VCo3Au2 intermetallic in R3m, neutral vanadium vacancy (Vac_V), V-rich
functional: ML-r²SCAN
formation enthalpy: 1.7 eV

(H3O)2GeF6·2H2O in P2_1/c
functional: ML-r2SCAN+rVV10
average electron effective mass: 0.7 m0

Li2GeN2 in I4/mmm, interstitial N
functional: ML-r2SCAN with HSE06 band edges
remark: further charges may be stable
(+/0) level relative to the valence band maximum: 1.4 eV

CdIn4Sb4S in R3m
functional: ML-r2SCAN+rVV10
remark: without LO-TO splitting
highest optical phonon frequency at Γ: 275 1/cm

HgPd7I2O20 in C2/c, interstitial boron atom (B_i)
functional: an ML model of the study of a defect (r2SCAN, against HSE06's band edges)
remark: further charges may be stable
defect formation energy for a midgap Fermi level, minimized over the allowed atomic chemical potentials: 2.7 eV

InCrO4F in C2/m
functional: ML-HSE06
ion-clamped dielectric constant: 3.1

LiBC2O4F2·2H2O in P2_1/c
functional: ML-r2SCAN+rVV10
hole effective mass mh*: 17 m0

HgMgTe (Hg fraction 0.625)/ZnMgTe (Zn fraction 0.1875), pseudomorphic on Hg0.4375Mg0.5625Te(110)
functional: ML-HSE06+SOC
remark: this method failed a lab check
conduction band offset Ec(second layer) − Ec(first layer): 1.2 eV

MgCu2-type HfMo2 (110) on a brownmillerite dicalcium aluminate (010) substrate
functional: ML-r2SCAN+rVV10
remark: this method failed a lab check
separation work: 2.5 J/m²

amorphous Si53Al31Ti16 oxide
functional: an ML model of a learned potential
mass density: 2.5 g/cm³

1L molybdenum ditelluride covered by a-Al0.5Sn0.5O1.5N0.17
functional: ML-r2SCAN with hybrid band edges
remark: a learned potential made the glass; this method failed a lab check
CBO (insulator minus the semiconductor): -0.5 eV

niobium vanadium sulfide (NbVS3) in P312, (11-20)-oriented surface
functional: ML-r2SCAN+rVV10
E_vac − EF: 5.0 eV

Ta2PtSe2S4 in C2/m
functional: ML-r2SCAN+rVV10
bulk modulus B: 46 GPa

NaB6C6N12H30I in R-3
functional: ML-r²SCAN
direction-averaged coefficient of linear thermal expansion (CLTE) at 300 K: 26 ×10⁻⁶ K⁻¹

β-Al1.5In0.5O3/β-AlIn0.5Ga0.5O3 on β-AlIn0.25Ga0.75O3(001)
functional: an ML model of a dielectric-dependent hybrid+SOC
remark: this method failed a lab check
valence band offset Ev(first layer) − Ev(second layer): -0.3 eV

Immm Sr2PdO3(001) on Pnnm CaCl2(010)
functional: ML-r2SCAN+rVV10 with HSE06 band edges
valence band offset Ev(film) − Ev(substrate): 3.7 eV